Surrogate-model predictions (not first-principles results):

With ML-r2SCAN meta-GGA, we obtain for tetragonal Ra2Zr2O5 in P4/mmm, No. 123 a shear modulus of 75 GPa.